Estimates, from a fitted model

Columns: ML-estimated ionization potential [eV]; ML-estimated melting temperature [kelvins]
CoSbS3: 5.70, 939
NiCl (#216): 6.72, 823
K₃Bi₂Br₉: 6.98, 778
CeTeBr (#129): 5.10, 1546
Ag₃BiSe₃ (#19): 5.27, 823
Tl₂Ge₃Te₃S: 4.88, 734
ZnC2Se2N2Cl4: 7.36, 407
Cs₂KIrC₆Sb₆: 4.37, 988
Eu4B2S7: 4.36, 1422
BaCdTeF: 4.74, 1301
S₃NiSb: 5.74, 967
Zn₀.₇Sn₁.₃N₂: 5.66, 1435
Zn₁.₅Sn₀.₅N₂: 5.75, 1579
AlO (P-6m2): 5.67, 1842
K₂Tl₂WCl₈: 5.35, 659